Estimates, from a fitted model

For each compound: ML-estimated atomic volume Ω [Å³]; ML-estimated enthalpy of formation from the elements [eV/at.]; ML-estimated thermal conductivity [W/mK]; ML-estimated highest phonon frequency [cm⁻¹]; ML-estimated incompressibility [GPa]
monoclinic K0.85Rb0.15NaMg2Ti4O10F2 (C2/m, No. 12): 12.15 -3.17 2.23 872 110
orthorhombic Ta11Fe (Cmmm, No. 65): 17.58 -0.01 23.6 207 200
Ce2B5Na7P4O14: 14.17 -2.44 2.24 1516 52
CsReNiO5: 17.64 -1.74 2.07 964 32
LaRu4As6Zr6: 18.06 -1.02 4.40 285 140
CsOsO3: 17.28 -1.45 2.75 710 49
Re3Ge6.7Ga0.3: 15.52 -0.05 12.1 286 170
La2Ru7: 17.55 -0.04 10.6 260 160
SmMnPF: 16.69 -2.24 3.17 382 80
Cu2SbH4SiS3N: 15.47 -0.36 1.11 2100 32
GaAg3P2: 18.10 -0.11 1.46 316 80
Ni1.95Pd0.05FeSbS6: 18.33 -0.44 2.53 398 58
SnH6N2O10: 10.11 -0.76 1.17 3400 19
CaSn2: 29.1 -0.51 11.4 187 39
Li2Mn2.91Ni0.09O2: 10.83 -1.51 5.1 546 90
Li8Ag6TeRu4O18: 11.38 -1.34 1.87 703 90
Gd2Fe14Mg: 14.30 -0.03 13.2 346 120
monoclinic H4O6SeBr3F (C2/c, No. 15): 15.15 -0.56 0.96 2353 15
RhH3OF4: 9.70 -1.53 2.38 2163 31
YbNi: 18.94 -0.34 24.2 177 76
Na7NbAs4: 25.2 -0.59 1.47 305 26
SmGe8Ni4: 15.65 -0.39 13.5 285 120
cubic LiZnGeF6 (Fd-3m, No. 227): 11.57 -2.72 2.20 616 64
Ca11Pd3C8: 19.95 -0.36 3.82 1146 65